Estimates, from a fitted model

# ML-estimated fundamental gap [eV]; ML-estimated highest phonon frequency ω_max [cm⁻¹]; ML-estimated enthalpy of formation ΔH_f [eV/atom]; ML-estimated hardness [GPa]
SbO2NCl6 is 2.62 1415 -0.57 0.73
Ca3TlFeO6 [R-3c, rhombohedral] is 2.10 598 -2.40 6.0
MgZn1.95Cd0.05F6 is 8.60 553 -3.05 3.43
Na2Al0.01Ga1.99GeS6 is 3.29 453 -0.99 2.48
La2SnO5 [P21/c] is 4.27 697 -3.16 6.6
BaCaP1.6V0.4O7 is 3.16 1159 -3.07 5.4
K2Re0.25Tc0.75H9 is 5.46 2006 -0.23 0.95
SbSe0.01S0.99Br is 2.15 312 -0.48 0.68